Neural-network predictions for materials that may not exist (not calculations)

TmLu2Fe9 (R-3m) was studied in ML-r2SCAN (remark: 4f levels left out), where its estimated Eg equals 0.00 eV.
bilayer Sb2Te2O was studied in ML-r2SCAN+rVV10 (remark: this method failed a lab check), where its ideal work of separation equals 0.322 J m⁻².
Within ML-HSE06, the Mg2ZnCrN4(110) surface (Pmn21) (from the bulk band edges) is found to have an ionisation energy of 5.10 eV.
the Ir (111)/TbHg (110) interface was studied in ML-r2SCAN+rVV10 (remark: this method failed a lab check), where its work of separation W_sep equals 4.04 J m⁻².
the GaP (100)/SrS (100) interface was studied in ML-r2SCAN+rVV10 (remark: this method failed a lab check), where its work of separation W_sep equals 0.70 J m⁻².
bilayer CrPSe3 was studied in ML-r2SCAN+rVV10 (remark: this method failed a lab check), where its ideal work of separation equals 0.287 J m⁻².
Within ML-PBEsol, the ordered Ba1.5Sr0.5Ge(100) surface (P21/m) is found to have a surface energy of 0.47 J m⁻².
HfRu2Se6 (Pnnm) was studied in ML-r2SCAN+rVV10, where its E_form equals -0.75 eV/atom.
Within ML-RPBE, the TiNi7(110) surface (Fm-3m) is found to have a DFT (RPBE) adsorption energy for O* of -1.02 eV.
MnAu5Zn6 (Immm) was studied in ML-r2SCAN, where its plasma frequency equals 6.91 eV.
Cs2CoMoS4 (Fddd) was studied in ML-r2SCAN+rVV10, where its E_form equals -1.05 eV/atom.
Within ML-r2SCAN+rVV10, the TiN (001)/SrMoO3 (110) (cubic perovskite structure) interface (remark: this method failed a lab check) is found to have a work of separation W_sep of 1.71 J m⁻².
Within ML-r2SCAN, the GaScPd2(112) surface (P4/mmm) is found to have a surface energy of 1.28 J m⁻².
Within ML-r2SCAN+rVV10, Ba4SnTe2 (I-42d) is found to have a bulk modulus B0 of 27.8 GPa.
Within ML-r2SCAN+rVV10, Li3Tl3AsPb12Se18 (Immm) is found to have an estimated Eg of 0.00 eV.
the PbAgVO5(1-10) surface (P-1) was studied in ML-r2SCAN, where its surface energy equals 0.45 J m⁻².